Machine-learning estimates (not simulated directly)

Calculations on Sc6P5Se (#12) with ML-r2SCAN yield an unscreened plasma frequency of 3.52 eV.